To the reader: each result here is what a machine-learned model estimates the named functional would give, not a calculation or measurement. Some random noise has been added.

If you need the relaxed separation work (lower of the values for leaving the impurity on the film or on the substrate) for Sr(111) on TiAl-ended antiperovskite-type Ti3AlC(001) with 6.5 atoms of H per square nanometre between them (remark: this method has passed no lab check, and failed one on pairs that react), ML-estimated r2SCAN+rVV10 gives about 1.2 J/m².
Result for an interface between Ag and Ge(001) containing one Cu atom in an interstitial position (remark: an idealized interface), ML-estimated r2SCAN level, segregation energy (energy change on moving the dopant from inside the semiconductor to its most stable interface site): -1.4 eV.
We report the ML-estimated HSE06 defect binding energy (pair and separate parts all uncharged, positive means bound) for a single Al vacancy paired with Ga substituting for Al at nearest-neighbour distance in LaAlO3 (R-3c) as 0.0 eV.
According to ML-estimated r2SCAN, the minimum segregation energy (interface minus semiconductor interior, at the most favourable site) for a single C atom replacing Si at the interface of Si(110) with an overlayer of RuO2 (remark: an idealized interface) equals about -0.46 eV.
The pairwise binding energy that ML-estimated HSE06 assigns to wurtzite ZnO with Pd at an interstitial site sitting right next to a single Te atom replacing O (remark: all defects neutral) is 0.3 eV.
In ML-estimated HSE06, the total complex binding energy (summed formation energies of the neutral constituents minus that of the neutral cluster) associated with the vacancy-centred Si2Sb2V cluster in germanium is 2.9 eV.
With the ML-estimated HSE06 functional, the neutral complex binding energy for a defect pair in CdTe (F-43m) with an interstitial Li atom next to Si on the Te sublattice works out to 1.04 eV.
